Estimates, from a fitted model

# ML-estimated band-gap energy [eV]; ML-estimated volume per atom V₀ [Å³/atom]
Gd2.98Y0.02TaO7 4.55 13.66
LaWO$_{0.09}$N$_{2.91}$ 1.38 13.07
K3Ga3Si7Se20 2.79 26.5
ZnSb$_{2}$ 0.62 29.6
Rb$_{2}$Zn$_{3}$C$_{16}$O$_{28}$ 4.30 12.93
Cu2W3O8 0.98 11.25
Li0.24Cs0.76BiSe2 0.69 32.5
NiO$_{0.88}$F$_{0.12}$ 3.78 9.58
Cs2SnBr0.35Cl5.65 4.32 31.2
Cu$_{4}$Sr$_{6}$I$_{2}$O$_{17}$ 2.07 12.79
Rh2MoS6 1.25 16.37
As$_{2}$Cu (P2$_{1}$/c, #14) 0.99 18.48
Ag$_{2}$SrCaAs$_{2}$ 0.61 23.0
Fe$_{5}$Gd$_{2}$F$_{21}$ 3.81 13.89
Y$_{0.9}$Yb$_{0.1}$PdBi 0.13 24.2
MnSb$_{6}$Pb$_{4}$S$_{3.22}$O$_{10.78}$ 2.02 18.89
PbNbLiO$_{5}$ 2.94 12.38
CaTi$_{2}$P$_{2}$O$_{10}$ 3.32 11.91
Sn0.49Ge0.51Se 0.95 24.9
Cs$_{4}$CuSb$_{2}$I$_{11.52}$Cl$_{0.48}$ (C2/m, #12) 1.19 43.5
VRb$_{3}$Se$_{3}$S (R3c, #161) 1.87 33.5
ZnSnO$_{2.7}$Se$_{0.3}$ 2.70 12.89
La$_{2}$Na$_{4}$C$_{5}$O$_{15}$ 6.47 12.11
Pb$_{0.98}$Sn$_{0.02}$F$_{2}$ 5.57 17.31